| formula | symmetry | theory | bulk modulus B_0 [GPa] |
|---|---|---|---|
| La6YMg | P4/mmm | ML-r2SCAN | 26.8 |
| ZnInSn2 | P4/mmm | ML-r2SCAN | 50.5 |
| LaLi5KAs3 | P222_1 | ML-r2SCAN | 36.0 |
| Ag4Ni2LaPt | P-31m | ML-r2SCAN | 112 |